| Compound | Symmetry | System | Method | Remark | Result |
|---|---|---|---|---|---|
| ZnGa2SnN4 | I-42m | - | ML-HSE06 hybrid DFT | - | estimated bandgap energy 1.91 eV |
| hexagonal Al1 Au1 N2 Zr4(10-12) | P-6m2 | - | ML-r2SCAN meta-GGA | - | electron work function 3.43 eV |
| amorphous In91Si5La4 oxide | - | - | ML-r2SCAN+rVV10 | a learned potential made the glass | energy of formation from the elements -1.94 eV/atom |
| orthorhombic Cs1 H1 O5 Si2 | Pnma | - | ML-r2SCAN meta-GGA | - | estimated bandgap energy 5.58 eV |
| monoclinic Al1 In1 Te3 | Cc | - | ML-HSEsol | - | estimated bandgap energy 1.53 eV |
| Cu3CdO4 | P-43n | - | ML-r2SCAN+U | - | ΔEf -0.86 eV/atom |
| film of tetragonal BiOI(001) on orthorhombic AgCu2PS4(010) | - | - | ML-r2SCAN+rVV10 with HSE06 band edges | - | valence band step from AgCu2PS4 to BiOI -1.00 eV |
| hexagonal Al1 Au1 C2 Ti4 | P-6m2 | paired Au-on-C and C-on-Au antisites, charge: 0 | ML-r2SCAN meta-GGA | - | defect formation energy E_form of a closely spaced antisite pair 2.95 eV |
| SnGeO4 | Cmmm | Al on Sn's site, in the growth that favours it most | ML-r2SCAN with HSE06 band edges | further charges may be stable | defect formation enthalpy with the Fermi energy at midgap 0.95 eV |
| SbNiTaO6 | P42nm | - | ML-r2SCAN+U | - | K0 209 GPa |
| Y2Co(SeO4)2(TeO3)2 | P-1 | - | ML-r2SCAN+U and HSE06 | - | static εr 8.5 |
| tetragonal Ir1 Ni2 Ru1 | I-4m2 | neutral V_Ni defect, nickel-rich environment | ML-r2SCAN meta-GGA | - | ΔEf 1.73 eV |
| triclinic Gd1 Pd3 | P-1 | neutral V_Pd defect, palladium-rich environment | ML-r2SCAN meta-GGA | - | ΔEf 1.32 eV |
| Y2RuZn6 | P-3m1 | - | ML-r2SCAN meta-GGA | - | plasma frequency 3.63 eV |
| orthorhombic rhenium dioxytrifluoride (ReO2F3) | Cmce | - | ML-r2SCAN+rVV10 | - | estimated bandgap energy 3.91 eV |
| rhombohedral Mg3 O6 Ru1 Y1(02-21) | R3 | from the bulk band edges | ML-r2SCAN+U | - | ionisation energy 3.78 eV |